Estimated by a model fitted to DFT

* I4/mmm In (110)/P4/nmm BaHI (001) interface: ML-r²SCAN+rVV10 (remark: this method failed a lab check: work of separation) work of separation 0.26 J/m²
* Cmcm BaPd (010)/Pm3̄m BaSnO₃ (100) interface: ML-r²SCAN+rVV10 (remark: this method failed a lab check: work of separation) work of separation 2.02 J/m²
* I4/mmm Y₂BiO₂ (101)/Pnma PdSi (011) interface: ML-r²SCAN+rVV10 work of separation 1.51 J/m²
* Fm3̄m Cu (100)/R3̄m NaErS₂ (0001) interface: ML-r²SCAN+rVV10 (remark: this method failed a lab check: work of separation) work of separation 0.38 J/m²
* Pm3̄m MgPd (100)/Im3̄m Nb (111) interface: ML-r²SCAN+rVV10 work of separation 3.88 J/m²
* Pm3̄m YPd₃ (100)/Pm3̄m CsPbCl₃ (100) interface: ML-r²SCAN+rVV10 (remark: this method failed a lab check: work of separation) work of separation 1.45 J/m²
* Fm-3m CoSi2(110) on I4/mcm TiSb2(101): ML-r²SCAN+rVV10 work of separation 2.21 J/m²
* P6₃/mmc Zr (101̄0)/P4₁2₁2 Ti₅Si₄ (001) interface: ML-r²SCAN+rVV10 work of separation 3.75 J/m²
* Sr(001) on BaF2(111) (fluorite structure): ML-r²SCAN+rVV10 (remark: this method failed a lab check: a work of adhesion's change between two substrates) work of separation 0.5 J/m²
* Pm3̄m NiAl (110)/Pnnm PtO₂ (010) interface: ML-r²SCAN+rVV10 (remark: this method failed a lab check: work of separation) work of separation 3.14 J/m²
* Pnma Ru₂Si (100)/Pnma PtSi (100) interface: ML-r²SCAN+rVV10 work of separation 4.39 J/m²
* Al(111) on HfO2(111) (baddeleyite structure): ML-r²SCAN+rVV10 (remark: this method failed a lab check: a work of adhesion's change between two substrates) work of separation 1.15 J/m²
* Pnma Pt₃Ge₂ (100)/R3̄m NaLuS₂ (0001) interface: ML-r²SCAN+rVV10 (remark: this method failed a lab check: work of separation) work of separation 0.67 J/m²
* Cmcm Pd₃S (001)/R3̄ ZnPdF₆ (011̄2) interface: ML-r²SCAN+rVV10 (remark: this method failed a lab check: work of separation) work of separation 1.58 J/m²
* Cmce Ga (001)/I4/mmm MoSi₂ (101) interface: ML-r²SCAN+rVV10 work of separation 2.16 J/m²
* Fm3̄m ThN (100)/Ibam SiS₂ (110) interface: ML-r²SCAN+rVV10 (remark: this method failed a lab check: work of separation) work of separation 0.64 J/m²
* Pt(111) on TaB(101) (CrB structure): ML-r²SCAN+rVV10 (remark: this method has passed no lab check, and failed one on pairs that react) work of separation 5.15 J/m²
* Pm3̄m VRh₃ (110)/R3̄m NaScO₂ (101̄4) interface: ML-r²SCAN+rVV10 (remark: this method failed a lab check: work of separation) work of separation 1.34 J/m²
* Fm3̄m LuS (100)/P4/nmm LaOBr (001) interface: ML-r²SCAN+rVV10 (remark: this method failed a lab check: work of separation) work of separation 0.45 J/m²
* Fd-3m Y2Ti2O7(100) on P63mc CuI(11-20): ML-r²SCAN+rVV10 work of separation 0.64 J/m²
* Fm3̄m LaTe (100)/Fm3̄m Pt (110) interface: ML-r²SCAN+rVV10 work of separation 3.13 J/m²
* I4/mcm CuAl2(101) on Pm-3m LuPd(100): ML-r²SCAN+rVV10 work of separation 3.1 J/m²
* Pm3̄m Ni₃Si (100)/Fddd TiSi₂ (010) interface: ML-r²SCAN+rVV10 work of separation 4.32 J/m²
* Pm-3m ThTe(100) on Pnnm CuSe2(010): ML-r²SCAN+rVV10 work of separation 4.6 J/m²
* R3̄m Ti₈C₅ (011̄5)/P4/mmm FePd (001) interface: ML-r²SCAN+rVV10 work of separation 4.53 J/m²
* Pnma PdSi (101)/Fdd2 Y₃Ge₅ (010) interface: ML-r²SCAN+rVV10 work of separation 1.96 J/m²
* Fd-3m LiGa(111) on Pm-3m Ti3InN(111): ML-r²SCAN+rVV10 work of separation 1.92 J/m²
* R3̄m MoB₂ (011̄2)/Pm3̄m HfRu (100) interface: ML-r²SCAN+rVV10 work of separation 4.27 J/m²
* F4̄3m ZnSe (110)/Pnma SnS (100) interface: ML-r²SCAN+rVV10 work of separation 0.28 J/m²
* Im3̄m Cr (100)/Fm3̄m NaI (110) interface: ML-r²SCAN+rVV10 (remark: this method failed a lab check: work of separation) work of separation 0.49 J/m²
* Pnma Pd₃B (001)/Fd3̄m La₂Hf₂O₇ (110) interface: ML-r²SCAN+rVV10 (remark: this method failed a lab check: work of separation) work of separation 1.11 J/m²
* I4/m Ti₄O₅ (100)/Fm3̄m TiC (100) interface: ML-r²SCAN+rVV10 work of separation 2.91 J/m²